Within ML-r2SCAN + spin-orbit coupling, Ca6HfSe8 (Fm-3m) is found to have a linear spin-splitting coefficient for holes of 0.000 eV Å. Within ML-r2SCAN shifted to the HSE06 gap, orthorhombic Cd3Be2O5 (Cmcm, #63) is found to have an ideal PCE at 0.5 μm absorber thickness (direct transitions only) of 6 %. rhombohedral Sr3Mn3TeS8 (R3, #146) was studied in ML-r2SCAN+rVV10, where its σ_abs/V for a small spherical nanoparticle in water at λ = 700–1350 nm equals 6.3 μm²/μm³. Within ML-r2SCAN and HSE06, tetragonal B2AsP (I-42d, #122) is found to have a maximum longitudinal piezoelectric strain coefficient of 1 pC/N. orthorhombic CaAg2TiO4 (I222, #23) was studied in ML-DFT-r2SCAN, where its lattice vibrational free energy at 50 K equals 52 meV/atom. Within ML-DFT-r2SCAN, weberite-type Nd3NbO7 (Pnma, #62) is found to have a lattice vibrational free energy at 100 K of 56 meV/atom. Within ML-r2SCAN+U, orthorhombic Ba3MnW4O12 (Cmc21, #36) is found to have a Young's modulus of 191 GPa. Within ML-r2SCAN+rVV10, monoclinic Hf2Fe4Au6O15 (P21/c, #14) is found to have a spin polarization P at the Fermi energy of 3 %.